Machine-learning estimates, not calculations

PdHg(101) [P4/mmm] on a Ti₃InN(100) [Pm3̄m] substrate by estimated r2SCAN+rVV10 → work of separation 2.5 J m-2